Machine-learning estimates, not calculations

formula & space group & system & functional & remark & result \\
\hline
zinc-blende BAs & - & La at a B site paired with Na substituting for B & ML-predicted HSE06 & - & complex binding energy, La_B(0) + Na_B(0) + h⁺ → La_B–Na_B(+1) 0.79 eV \\
zinc-blende ZnSe & - & interstitial Hf atom [+4] & ML-HSE06 & - & kinetic barrier to long-range diffusion 1.65 eV \\
cubic GaSb & - & Ga vacancy and the Mn interstitial side by side & ML-predicted HSE06 & - & binding energy (positive if they attract) (between neutral defects) 2.03 eV \\
4H-SiC & - & Al_C-Be_i complex & ML-HSE06 & - & pair binding energy for a Fermi level at the valence band's top -0.03 eV \\
β-Ga2O3 & - & Lu_Ga-O_i pair & estimated HSE06 & shallow levels aren't counted & +1/0 level, VBM-referenced 1.39 eV \\
HfZrO4 & Pc & B substituting for Zr and N substituting for O side by side, an ordered alloy & ML-predicted HSE06 & shallow levels aren't counted & ε(+1/-2) above the valence band maximum 2.49 eV \\
ZrO2 & - & Y(i)^+3, tetragonal & ML-predicted HSE06 & - & long-range migration barrier 2.34 eV \\
crystalline InGaZnO4, with Ga and Zn ordered in rows & - & S_O-Y_Ga complex & estimated HSE06 & - & Fermi-level-dependent binding energy at mid-gap -0.05 eV \\
α-quartz SiO2 & - & Na substituting for Si immediately neighbouring one Cu atom in place of a host Si atom & ML-HSE06 & shallow levels aren't counted & ε(-4/-5) above the valence band maximum 5 eV \\
ZnS & - & interstitial Pt atoms, q = 0, zinc-blende & ML-estimated HSE06 & - & hopping barrier for long-range diffusion 0.88 eV \\
h-BN & - & substitutional Sc on the B site and O substituting for N side by side & ML-HSE06 & - & complex binding energy, O_N(0) + Sc_B(0) → O_N–Sc_B(0) 2.94 eV \\
BeO & P63mc & interstitial Mo diffusion, wurtzite, charge +2 & ML-estimated r2SCAN & - & migration enthalpy 2.01 eV \\
α-quartz GeO2 & P3121 & Ge monovacancy immediately neighbouring Nb occupying one Ge site & ML-predicted HSE06 & shallow levels aren't counted & transition level above valence band (-1/-3) 4.22 eV \\
wurtzite GaN & P63mc & La_Ga-V_N complex & estimated HSE06 & shallow levels aren't counted & transition level below conduction band (+2/+1) 2.55 eV \\
β-Si3N4 & - & complex of Lu on the Si site and substitutional Si on the N sublattice & ML-estimated HSE06 & shallow levels aren't counted & ε(0/-2) referenced to the valence band edge 3.94 eV \\
anatase TiO2 & - & Al-on-Ti substitution next to Be at an interstitial site & estimated HSE06 & shallow levels aren't counted & thermodynamic +2/+1 level above the valence band 0.54 eV \\